# Predictions of a model fitted to DFT for known or invented materials (not calculations)

Calculations on a (213̄0)-oriented surface of hexagonal CeAuSb (space group P6₃/mmc, No. 194) with ML-DFT-r2SCAN yield a work function of 3.7 eV.
With ML-DFT-r2SCAN, we obtain for the interface between TaPt₃ and Ga₂AsP (001) an interface energy of 1.0 J/m².